Surrogate-model predictions

HfZrO4 (Pc), single F interstitial as a nearest neighbour of a vacancy left by a missing O atom, an ordered alloy by ML-estimated HSE06 (remark: shallow levels aren't counted) → transition level above valence band (0/-1) 4.26 eV
hafnon, HfSiO4, Cu on Si's site next to N on O's site by surrogate HSE06 (remark: shallow levels aren't counted) → transition level for 0/-1 relative to the VBM 2.63 eV
α-Al2O3, nearest-neighbor pair of Sn in place of one Al atom and a Na_Al substitution by estimated HSE06 (remark: shallow levels aren't counted) → transition level for +2/+1 relative to the VBM 0.3 eV